Properties predicted by machine learning for real and hypothetical materials (not calculations):

[ML-HSE] Li3GaSnS5 (Cc): predicted Eg = 3.38 eV
[ML-HSE] SrMg4TaCuNO7 (P-1): predicted Eg = 2.93 eV
[ML-HSE] Ca3MgHf3ZrO12 (P1): predicted Eg = 6.18 eV
[ML-HSE] Cd(XeF2)(AsF4)2 (P21/c): predicted Eg = 4.88 eV
[ML-HSE] Ge12H6O4Te4 (P21/c): predicted Eg = 0.97 eV
[ML-HSEsol] NaAu4I5 (C2221): predicted Eg = 2.90 eV
[ML-HSE] Sr2YMnPt5 (I4/m): predicted Eg = 0.00 eV
[ML-QSGW] Ga3AsTe2Se (Pnn2): predicted Eg = 1.66 eV